| Compound | Space group | System | Method | Remark | Result |
|---|---|---|---|---|---|
| BaCe2ZnN4 | Cmcm | - | ML-evGW0 | - | predicted E_gap 2.18 eV |
| La10Y3Mg6Sn4P2 | Fddd | (010) surface | an ML model of the study of adsorption in HSE06 (starting from r2SCAN's structures) | - | DFT-HSE06 adsorption energy of atomic hydrogen -0.98 eV |
| amorphous Ge48P7Si3Se42 | - | - | ML-r2SCAN+rVV10 | a learned potential made the glass | Young's modulus E 36.1 GPa |
| amorphous HfO2-TiO2-Al2O3 (molar ratio 74.6:17.3:8.1) | - | - | ML-r2SCAN+rVV10 | a learned potential made the glass | ΔE_f -3.60 eV per atom |
| monoclinic Zr2SnO5 | P21 | Sn_O + O_Sn antisite pair, charge: 0 | ML-r²SCAN | - | ΔE for site exchange of a nearby atom pair 6.51 eV |
| amorphous Se39S27Ga18Sb16 | - | - | an ML model of a learned potential | - | density ρ 4.41 g cm⁻³ |
| hexagonal La2LiSiCl | P63/mmc | - | ML-r²SCAN | - | elastic shear modulus 32.4 GPa |
| Ti7WCo16Si8 | Fm-3m | - | ML-r²SCAN | - | predicted E_gap 0.00 eV |